Estimates, from a fitted model

Columns: ML-estimated mean atomic volume [Å³]; ML-estimated formation enthalpy per atom [eV/atom]; ML-estimated Debye temperature [K]; ML-estimated Young modulus [GPa]; ML-estimated thermal conductivity [W m⁻¹ K⁻¹]
Pb4BrO4Cl 21.8, -1.15, 153, 37.6, 0.87
tetragonal NbSi12 (I4/mmm) 16.24, -0.09, 588, 194, 26.5
HfH6C4O4 10.17, -0.95, 297, 28.9, 1.98
AuCoSn2 19.14, -0.15, 243, 123, 36.7
ScTc2 16.89, -0.28, 313, 129, 20.8
Li2Ni5Si4O14 9.95, -2.31, 658, 184, 4.71
Na2Pr4Br9O2 26.7, -2.54, 185, 39.3, 0.87
TaP3Se3S3 24.4, -0.43, 185, 28.9, 1.84
CsSe3I 36.2, -0.59, 121, 17.5, 0.437
Tb3MnScS7 20.7, -2.05, 296, 93, 1.08
Mg2Ti3Ag6Se2S9 20.5, -0.90, 229, 53, 0.434
orthorhombic Ce1.99La0.01CuSbS5 (Ima2) 22.0, -1.52, 279, 81, 0.98
DyC2Br2 23.3, -0.98, 173, 30.4, 2.52
LaCr0.85V0.15S2O 17.40, -2.20, 342, 117, 1.78
ScNbNi2O6 10.68, -2.49, 548, 217, 4.24
CdK6Hg5S2O5 24.5, -1.04, 167, 32.1, 0.96
Rb2LiScTa2O8 14.36, -3.00, 372, 118, 1.39
Na3ZnGaSe4 24.3, -1.07, 215, 35.0, 1.01
KCaB5O9 11.79, -2.78, 478, 69, 3.23
Mg32Ti16O65 10.56, -3.21, 724, 227, 6.3
Ca6GeBi4Se14 26.7, -1.19, 205, 51, 0.55
KAuBrF3 20.4, -1.57, 156, 22.4, 0.78
Sb5Pb3S10 24.9, -0.36, 187, 38.3, 0.80
Yb5Ge16Pd10 18.00, -0.63, 256, 108, 12.0